Surrogate-model predictions

Na(110) in contact with delafossite-structured PtCoO₂(011̄2) / ML-estimated r2SCAN+rVV10 (remark: this method has passed no lab check, and failed one on pairs that react) / work of interfacial separation per unit area: 1.54 J/m^2
Pbcn W₂C(101)/Fm3̄m HfO₂(111) junction / ML-estimated r2SCAN+rVV10 (remark: this method failed a lab check: work of separation) / interface separation energy: 1.93 J/m^2
Pbam Ru₅Si₃(010)/Pmmn RuB₂(110) junction / ML-estimated r2SCAN+rVV10 / interface separation energy: 4.59 J/m^2
R-3 Pd20Te7(11-20) on Pm-3m SrHg(100) / ML-estimated r2SCAN+rVV10 / interface separation energy: 2.26 J/m^2
P4/mmm MnGa(001) on Fd-3m YIr2(111) / ML-estimated r2SCAN+rVV10 / interface separation energy: 3.66 J/m^2
P6/mmm YbSi₂(101̄1)/Pnma PtGe(101) junction / ML-estimated r2SCAN+rVV10 / interface separation energy: 2.21 J/m^2
I4/m Hf₅Te₄(100)/Pm3̄m VIr₃(110) junction / ML-estimated r2SCAN+rVV10 / interface separation energy: 3.37 J/m^2
I4/mmm TiAl3(112) on Fd-3m LuIr2(100) / ML-estimated r2SCAN+rVV10 / interface separation energy: 4.46 J/m^2
Ca(001) on Hf-ended SrHfO3(010) (orthorhombic perovskite structure) / ML-estimated r2SCAN+rVV10 (remark: this method failed a lab check: a work of adhesion's change between two substrates) / work of interfacial separation per unit area: 1.08 J/m^2
Pnnm NiSb₂(110)/P6/mmm AlB₂(101̄1) junction / ML-estimated r2SCAN+rVV10 / interface separation energy: 2.01 J/m^2
R3̄m RbLaO₂(101̄4)/Pm3̄m Na₃OCl(110) junction / ML-estimated r2SCAN+rVV10 / interface separation energy: 0.76 J/m^2
P6₃mc CdS(101̄0)/R3̄m RbSmO₂(101̄4) junction / ML-estimated r2SCAN+rVV10 / interface separation energy: 0.64 J/m^2
Fm3̄m VN(100)/P4/nmm NdOCl(001) junction / ML-estimated r2SCAN+rVV10 (remark: this method failed a lab check: work of separation) / interface separation energy: 0.46 J/m^2
Cmcm AgCuS(010) on Pnma BaH2(100) / ML-estimated r2SCAN+rVV10 / interface separation energy: 0.93 J/m^2
I4/mmm K₂MgH₄(001)/F4̄3m AlSb(100) junction / ML-estimated r2SCAN+rVV10 / interface separation energy: 0.58 J/m^2
Al3Sc(111) on MgCO3(10−14) (calcite structure) / ML-estimated r2SCAN+rVV10 (remark: this method failed a lab check: a work of adhesion's change between two substrates) / work of interfacial separation per unit area: 0.5 J/m^2
P6₃/mmc Dy(101̄0)/Pm3̄m TiRu(111) junction / ML-estimated r2SCAN+rVV10 / interface separation energy: 3.68 J/m^2
F-43m CuI(110) on I-42d CuInSe2(101) / ML-estimated r2SCAN+rVV10 / interface separation energy: 0.22 J/m^2
Fd-3m LaNi2(111) on R-3m Bi4Te3(10-14) / ML-estimated r2SCAN+rVV10 (remark: this method failed a lab check: work of separation) / interface separation energy: 2.09 J/m^2
R3̄m KBiS₂(101̄4)/Immm Sr₂PdO₃(001) junction / ML-estimated r2SCAN+rVV10 / interface separation energy: 0.72 J/m^2
Fm3̄m LaMg₃(100)/Pnma CoB(001) junction / ML-estimated r2SCAN+rVV10 / interface separation energy: 3.22 J/m^2
Pmmn Cu₃Sn(001)/Fm3̄m SrF₂(110) junction / ML-estimated r2SCAN+rVV10 (remark: this method failed a lab check: work of separation) / interface separation energy: 0.34 J/m^2
P3̄m1 PtSe₂(0001)/P6/mmm ThNi₂(0001) junction / ML-estimated r2SCAN+rVV10 / interface separation energy: 1.9 J/m^2
F4̄3m ZrCoBi(100)/Pm3̄m SrTiO₃(100) junction / ML-estimated r2SCAN+rVV10 / interface separation energy: 1.88 J/m^2